Estimated by a model fitted to DFT

| Compound | Functional | Remark | Separation work [J m-2] |
|---|---|---|---|
| PdTe(10-10) [P6_3/mmc]/ThRh3(100) [Pm-3m] interface | surrogate r2SCAN+rVV10 | - | 3.24 |
| MgCl2(0001) [P-3m1]/KErTe2(10-14) [R-3m] interface | surrogate r2SCAN+rVV10 | - | 0.19 |
| ZrS(001) [P4/nmm]/Bi2GeO5(100) [Cmc2_1] interface | surrogate r2SCAN+rVV10 | this method failed a lab check: work of separation | 1.29 |
| CoSn2(101) [I4/mcm]/SrH2(011) [Pnma] interface | surrogate r2SCAN+rVV10 | this method failed a lab check: work of separation | 1.07 |